Calculated results with some random noise added

approximate DFT-HSE06 run on m-HfO2, (Ba_{Hf} + H_{i}) complex (remark: the host may rearrange around Ba_Hf–H_i(+1); the host may rearrange around Ba_Hf(+1); a lower state of Ba_Hf(+1) may be missing) finished: association energy (Fermi level at the host's own trapped hole's level, energy cost of separating the pair) = 0.2 eV
approximate DFT-HSE06 run on baddeleyite (ZrO2), (Ca_{Zr} + H_{i}) complex finished: association energy ((Ca_{Zr}-H_{i})′ from Ca_{Zr}′′ + H_{i}^•, energy cost of separating the pair) = 0.51 eV
approximate DFT-HSE06 run on zinc blende SiC, (Al_{Si} + B_{C}) complex finished: association energy (Fermi energy at the conduction band edge, energy cost of separating the pair) = -1.19 eV
approximate DFT-HSE06 run on bixbyite Y2O3, (F_{O} + Zr_{Y}) complex finished: association energy ((F_{O}-Zr_{Y})^• from F_{O}^× + Zr_{Y}^•, energy cost of separating the pair) = 0.39 eV
approximate DFT-HSE06 run on zinc blende GaAs (F-43m), (Si_{Ga} + V_{As}) complex (remark: Si_Ga–v_As(-1) can rearrange into a lower defect; Si_Ga–v_As can rearrange into a lower defect; v_As can rearrange into a lower defect) finished: association energy ((Si_{Ga}-V_{As})′ from Si_{Ga}^• + V_{As}′ + e⁻, energy cost of separating the pair) = 0.55 eV
approximate DFT-HSE06 run on α-quartz SiO2, (B_{Si} + Na_{i}) complex finished: association energy ((B_{Si}-Na_{i})^× from B_{Si}′ + Na_{i}^•, energy cost of separating the pair) = 1.74 eV
approximate DFT-HSE06 run on bixbyite In2O3 (Ia-3), Mo on In's site next to Si on In's site finished: association energy ((Mo_{In}-Si_{In})^••• from Mo_{In}^•• + Si_{In}^•, energy cost of separating the pair) = 0.14 eV
approximate DFT-HSE06 run on beta-Ga2O3, (Al_{Ga} + C_{O}) complex (remark: Al_Ga–C_O(+2) has rearranged away from the named sites; the host may rearrange around Al_Ga–C_O(+2); the host may rearrange around C_O(+2)) finished: association energy ((Al_{Ga}-C_{O})^•• from Al_{Ga}^× + C_{O}^••, energy cost of separating the pair) = -0.44 eV
approximate DFT-HSE06 run on zinc blende SiGe (F-43m), (B_{Si} + B_{Si}) complex, ordered alloy phase (remark: B_Si–B_Si(-2) can rearrange into a lower defect; B_Si(-1) can rearrange into a lower defect) finished: association energy (Fermi energy at mid-gap, energy cost of separating the pair) = -0.67 eV
approximate DFT-HSE06 run on diamond cubic Si, (In_{Si} + Zn_{Si}) complex finished: association energy (Fermi energy at the conduction band edge, energy cost of separating the pair) = -0.42 eV
approximate DFT-HSE06 run on alpha-Al2O3 (R-3c), (Hf_{Al} + N_{O}) complex finished: association energy ((Hf_{Al}-N_{O})′′ from Hf_{Al}′ + N_{O}′, energy cost of separating the pair) = -0.08 eV